ML-r²SCAN+rVV10 gives non-crystalline Si0.69K0.24P0.04Mg0.03O1.63 (remark: a learned potential made the glass) a density of 2.25 g/cm³.